{"formula": "C5H10BrN3O", "sg": "P-1", "xc": "ML-r2SCAN+rVV10", "estimated ∂Eg/∂(ln V) [eV]": 0.66}
{"formula": "V3OBr7", "sg": "C2221", "xc": "ML-r2SCAN+U", "estimated ∂Eg/∂(ln V) [eV]": 0.39}
{"formula": "LaSeI", "sg": "P4/nmm", "xc": "ML-r2SCAN+rVV10", "estimated ∂Eg/∂(ln V) [eV]": 2.37}
{"formula": "Sn2ScYBa4O11", "sg": "Pmc21", "xc": "ML-r2SCAN+U", "estimated ∂Eg/∂(ln V) [eV]": -7.32}
{"formula": "AgBiSnO4", "sg": "Imma", "xc": "ML-r2SCAN+rVV10", "estimated ∂Eg/∂(ln V) [eV]": -0.57}
{"formula": "InAgSrS3", "sg": "P21/m", "xc": "ML-r2SCAN meta-GGA", "estimated ∂Eg/∂(ln V) [eV]": -3.48}
{"formula": "Ra5Sb2OSe", "sg": "P4/mmm", "xc": "ML-r2SCAN+rVV10", "estimated ∂Eg/∂(ln V) [eV]": 1.63}
{"formula": "ZnSeO4", "sg": "F-43m", "xc": "ML-r2SCAN meta-GGA", "estimated ∂Eg/∂(ln V) [eV]": -2.44}
{"formula": "CaSiN2", "sg": "Cmce", "xc": "ML-r2SCAN meta-GGA", "estimated ∂Eg/∂(ln V) [eV]": -1.32}
{"formula": "In2K3Br9", "sg": "P63/mmc", "xc": "ML-r2SCAN+rVV10", "estimated ∂Eg/∂(ln V) [eV]": 1.43}
{"formula": "Ca12Zr3ScGa3N16", "sg": "Cm", "xc": "ML-r2SCAN meta-GGA", "estimated ∂Eg/∂(ln V) [eV]": -0.19}
{"formula": "C6H6F2NaNO3S", "sg": "P21/c", "xc": "ML-r2SCAN+rVV10", "estimated ∂Eg/∂(ln V) [eV]": 0.69}
{"formula": "Cd2SbN3", "sg": "P3121", "xc": "ML-r2SCAN+rVV10", "estimated ∂Eg/∂(ln V) [eV]": -2.32}
{"formula": "In2Sr3Ge3O12 garnet", "xc": "ML-r2SCAN meta-GGA", "estimated ∂Eg/∂(ln V) [eV]": -6.29}
{"formula": "BaAgCrTe3", "sg": "P21/m", "xc": "ML-r2SCAN+rVV10", "estimated ∂Eg/∂(ln V) [eV]": -0.29}
{"formula": "AuCoLi4O5", "sg": "P21", "xc": "ML-r2SCAN+U", "estimated ∂Eg/∂(ln V) [eV]": -0.22}
{"formula": "Ag8Ti4SrBa3S4O12", "sg": "Pmc21", "xc": "ML-r2SCAN+rVV10", "estimated ∂Eg/∂(ln V) [eV]": -0.46}
{"formula": "SnScAgS4", "sg": "Imma", "xc": "ML-r2SCAN meta-GGA", "estimated ∂Eg/∂(ln V) [eV]": -0.72}
{"formula": "perovskite ZnNaF3", "xc": "ML-r2SCAN meta-GGA", "estimated ∂Eg/∂(ln V) [eV]": -2.78}
{"formula": "Sr4RhSbO8", "sg": "Cmmm", "xc": "ML-r2SCAN+U", "estimated ∂Eg/∂(ln V) [eV]": -3.35}
{"formula": "Mg2GdO4", "sg": "C2/c", "xc": "ML-r2SCAN+U", "estimated ∂Eg/∂(ln V) [eV]": -2.42}
{"formula": "CdSr2N2", "sg": "Ibam", "xc": "ML-r2SCAN+rVV10", "estimated ∂Eg/∂(ln V) [eV]": -1.59}
{"formula": "RaSrCaSeO6", "sg": "R-3", "xc": "ML-r2SCAN meta-GGA", "estimated ∂Eg/∂(ln V) [eV]": -7.42}
{"formula": "CrNbBa4O8", "sg": "Cmmm", "xc": "ML-r2SCAN+U", "estimated ∂Eg/∂(ln V) [eV]": 2.54}